# Machine-learning estimates for real and hypothetical materials (not calculations)

* R-3m NaScO2(10-14) on R-3m RbNdSe2(10-14): ML-r2SCAN+rVV10 (remark: this method failed a lab check) work of separation 0.62 J m-2
* amorphous 57.3HfO2·38.5TiO2·4.2In2O3: ML-r2SCAN (remark: a learned potential made the glass) static dielectric constant 22.0
* amorphous 83.7HfO2·16.3Ta2O5: ML-r2SCAN+rVV10 (remark: a learned potential made the glass) formation energy per atom -3.52 eV atom⁻¹
* rhombohedral Rb4Sr4Li2C4O15 (space group R-3m): ML-r2SCAN mh 5.2 m0
* cubic Mg3BeO4 (space group P-43m), native oxygen interstitial: ML-HSE06 (remark: further charges may be stable) (0/+) defect level above the top of the valence band 0.67 eV
* monoclinic PrTmAm3In3S12 (space group C2/m): ML-r2SCAN and r2SCAN+rVV10 electronic dielectric constant 7.51
* amorphous Ge20As14Te66: ML-r2SCAN+D3 (remark: a learned potential made the glass) estimated gap without tail states 0.97 eV
* monolayer MoS2 supported on Fe(110): ML-r2SCAN+rVV10 unrelaxed work of separation W_sep 1.63 J m-2